# ML estimates for materials that may not exist

When Zr12IrIn3 [P4/mmm] is calculated with ML-r²SCAN, the interband contribution to ε_2 at 0.5 eV is 92.